1. HgMoO4 (space group C2/c, no. 15): ML-r2SCAN average electron effective mass 1.3 mₑ
2. R-3m Sb2Te3(0001) on P21/m In6S7(101), fit 2: ML-r2SCAN+rVV10 with HSE06 band edges valence-band offset (Sb2Te3 minus In6S7) 0.0 eV
3. crystalline Hf3VC4 gate on a-HfO2: ML-r2SCAN (remark: a learned potential made the glass) work per unit area to separate the interface without relaxation 1.9 J/m²
4. orthorhombic CrB4 (100)/orthorhombic PtO2 (100): ML-r2SCAN+rVV10 (remark: this method failed a lab check) ideal work of separation (W_sep) 4.8 J/m²
5. Ta5Ti5Mn3In3 (space group P4/mmm), (101) surface: ML-r2SCAN E_surf 2.1 J/m²
6. amorphous Ge16Te68Se16: ML-r2SCAN+D3 (remark: a learned potential made the glass) formation energy E_f 0.0 eV atom⁻¹
7. single-layer α-In2Se3 (octahedral In down) contacted by NiAl (110): ML-r2SCAN+rVV10 energy per unit area to separate the interface into unrelaxed slabs 2.3 J/m²
8. amorphous Mg62Sb38 oxynitride with 33% N: ML-r2SCAN (remark: a learned potential made the glass) formation energy E_f -1.8 eV atom⁻¹
9. SiO2/HfO2 (amorphous, oxide dipole layer with C/Th = 50/50): ML-r2SCAN (remark: a learned potential made the glass; this method failed a lab check; the HfO2 is largely crystalline) threshold voltage shift -0.49 V
10. BaCdS4Si (space group Ama2, no. 40): ML-r2SCAN+rVV10 average electron effective mass 0.5 mₑ
11. BeMgN4Si2 (space group I-4, no. 82): ML-r2SCAN (remark: without LO-TO splitting) highest phonon wavenumber at q = 0 (without LO–TO splitting) 904 cm⁻¹
12. Na4O6PdSn (space group C2, no. 5): ML-r2SCAN average electron effective mass 3 mₑ
13. glassy Si0.84Ti0.11Y0.05O1.975: an ML model of a learned potential ρ 2.4 g/cc
14. CSi8 (space group P-1, no. 2): ML-r2SCAN estimated E_gap 0.1 eV
15. BrS2Sb(01-1) slab (space group P1, no. 1): ML-r2SCAN+rVV10 E_surf 0.2 J/m²
16. FeLaLi4N6Ti2 (space group Cmcm, no. 63): ML-r2SCAN m_h 1.8 mₑ
17. glassy Si0.77Ge0.18Zr0.05O2: ML-r2SCAN+rVV10 (remark: a learned potential made the glass) Young's modulus 62 GPa
18. glassy Se62Si14Te24: ML-HSE06 (remark: a learned potential made the glass) estimated gap without tail states 1.9 eV
19. BiO9Pb2Sc3 (space group Pnnm, no. 58): ML-GW (G₀W₀@r2SCAN) estimated E_gap 3.1 eV
20. Hf6Sc5Ge3Bi4 (space group R3m): ML-r2SCAN electrical resistivity at 300 K 72 micro-ohm cm
21. LiO13PaSn3Zr2 (space group P21, no. 4), hydrogen interstitial defect: an ML model of the study of a defect (r2SCAN, against HSE06's band edges, with one trapped carrier's self-interaction removed) (remark: further charges may be stable) mid-gap defect formation energy in the most favourable chemical-potential limit -0.2 eV
22. CaCuLiS2(10-10) slab (space group P3m1, no. 156): ML-r2SCAN+rVV10 ionization potential (IP) 3.7 eV
23. glassy SiO2-MgO-Ta2O5 (43.1 mol% MgO and 10.5 mol% Ta2O5, balance SiO2): ML-r2SCAN (remark: a learned potential made the glass) estimated electronic band gap taking tail states into account 4.1 eV
24. Au6Be3GaIrNiPt7 (space group Pmmm, no. 47): ML-r2SCAN plasma energy ħω_p 4.5 eV
25. Fm-3m BaO(100) on Pm-3m BaNbO3(100): ML-r2SCAN+rVV10 (remark: this method failed a lab check) ideal work of separation (W_sep) 2.8 J/m²
26. Y2Nb4SiC5 (space group I4/m): ML-r2SCAN bulk modulus 192 GPa
27. ZnAlAsS (space group R3m), neutral Zn vacancy, Zn-rich: ML-r2SCAN E_f 2.9 eV
28. cubic NbO (100)/rhombohedral ZnPtF6 (01-12) contact: ML-r2SCAN+rVV10 with HSE06 band edges (remark: this method failed a lab check) barrier height Φ_Bn 1.3 eV
29. Ra3Li6I4F8 (space group P-1): ML-r2SCAN+rVV10, quasi-harmonic to first order average linear CTE at room temperature (r2SCAN) 27 ppm/K
30. orthorhombic Mo2C (010)/orthorhombic CsCuO (110): ML-r2SCAN+rVV10 (remark: this method failed a lab check) ideal work of separation (W_sep) 0.7 J/m²
31. H10C20F7 (space group P21/c, no. 14): ML-HSE06 estimated E_gap 1.7 eV
32. Be5Au on Ge(110): ML-r2SCAN with HSE06 band edges (remark: this method failed a lab check) barrier height Φ_Bn 0.6 eV